Compound	Space group	System	Theory	Remark	Result
cubic V6PtCo intermetallic	Pm-3	(110) slab	an ML model of the study of adsorption in HSE06 (starting from r²SCAN's structures)	-	HSE06 adsorption energy of H -1.1 eV
Ta2C(01−12) with a CuZn(110) overlayer	-	-	ML-r²SCAN+rVV10	this method failed a lab check	work of separation 3.3 J/m²
monoclinic Cr2In4NiS7 (chromium indium nickel sulfide)	P21	for T = 300 K	ML-r2SCAN meta-GGA	-	isotopically pure lattice thermal conductivity 0.7 W/(m·K)
AlSb0.1875As0.8125/AlP0.5625As0.4375 heterojunction on GaAs(001)	-	-	ML-HSE06+SOC	this method failed a lab check	VBO (first layer − the second layer) 0.6 eV
In0.1875Ga0.8125As0.6875Sb0.3125/Ga0.1875In0.8125P heterojunction on InP(110)	-	-	ML-HSE06+SOC	this method failed a lab check	VBO (first layer − the second layer) 0.7 eV
interface between ErPt2 and Ge(111)	-	-	ML-r2SCAN meta-GGA	-	interface energy 0.3 J/m²
non-crystalline B20Hf10Si5.2Al1.8O63	-	-	ML-r2SCAN meta-GGA	a learned potential made the glass	low-frequency dielectric constant 7.0
amorphous Zr53Mo33Si14 oxide	-	-	ML-r²SCAN with HSE06's shift	a learned potential made the glass; this method failed a lab check	estimated Tauc-plot optical bandgap 4.1 eV
monoclinic Rh16Ru47Ge (rhodium ruthenium germanide)	Cm	-	ML-r2SCAN meta-GGA	-	heat of formation 0.0 eV per atom
triclinic PbGeS4	P1	for T = 300 K	ML-r²SCAN+rVV10	-	isotopically pure lattice thermal conductivity 0.8 W/(m·K)
cubic Zn2CoO4 (zinc cobalt oxide)	Fd-3m	-	ML-HSE06 hybrid DFT	-	estimated bandgap 2.2 eV
tetragonal LiAu4 intermetallic	I4/m	-	ML-r2SCAN meta-GGA	-	bulk resistivity at room temperature 6 μΩ·cm
orthorhombic GeS	Pnma	carbon substitutional on germanium (C_Ge), growth conditions giving the lowest defect formation energy	ML-r²SCAN+rVV10 with HSE06 band edges	further charges may be stable	defect formation energy E^f for a mid-gap Fermi level 2.4 eV
triclinic BaCaMgTe3 (barium calcium magnesium telluride)	P1	(1-14) slab	ML-r2SCAN meta-GGA	-	surface energy γ 0.4 J/m²
trigonal NaLaBe2H8 (sodium lanthanum beryllium hydride)	P-3	-	ML-HSE06 hybrid DFT	-	estimated bandgap 4.7 eV
orthorhombic Zn2In3CuNi3 intermetallic	Pnma	-	ML-r2SCAN meta-GGA	-	estimated bandgap 0.0 eV
cubic Rb2GeF6	Fm-3m	-	ML-HSE06 hybrid DFT	-	optical permittivity ε_opt 1.9
rhombohedral Bi2Te3(0001) with a cubic KZnF3(110) overlayer	-	-	ML-r²SCAN+rVV10	this method failed a lab check	work of separation 0.2 J/m²
triclinic C10H10Br2Cu2N2	P-1	-	ML-r²SCAN+rVV10	-	effective mass of electrons 5 m_0
β-Ga2O3/β-Al0.75In0.5Ga0.75O3 on β-Al1.5In0.5O3(001)	-	-	an ML model of a dielectric-dependent hybrid+SOC	this method failed a lab check	VBO (first layer − the second layer) -0.1 eV
fcc Au(110)/rock-salt KH(100)	-	-	ML-r²SCAN+rVV10 with HSE06 band edges	this method failed a lab check	Schottky barrier Φn 1.3 eV
Nb3SnC	Cmcm	-	ML-r²SCAN+rVV10	-	heat of formation -0.4 eV per atom
rhombohedral PuMgF6 (plutonium magnesium fluoride)	R-3	-	ML-r²SCAN+rVV10	-	estimated bandgap 1.5 eV
cubic Ba6SnO8 (barium tin oxide)	Fm-3m	-	ML-r2SCAN meta-GGA	-	orientation-averaged linear expansion coefficient α(300 K) 12 ppm/K